Estimated by a model fitted to DFT

Within ML-r²SCAN+rVV10, Pm-3m YbIn(110) on Fm-3m YB12(111) is found to have a work per unit area to separate the interface into two free surfaces of 3.49 J m-2. Within ML-r²SCAN+rVV10, a film of cubic SrHg (110) on palmierite-type Ba3P2O8 (0001) (remark: this method failed a lab check: work of separation) is found to have a work per unit area to separate the interface into two free surfaces of 0.47 J m-2.